compound & space group & method & refractive index n (λ = 589 nm) \\
\hline
Na2PaNbO6 & P4/mmm & ML-r²SCAN shifted to the HSE06 gap & 2.0 \\
Mg$_{10}$(CN$_{2}$)$_{9}$Cl$_{2}$ & No. 164 & ML-r²SCAN+rVV10 shifted to the HSE06 gap & 1.9 \\